* MgZn2Cd2Te5 (I-4m2, tetragonal): ML-r²SCANh predicted minimum vertical gap between the valence and conduction bands 2.11 eV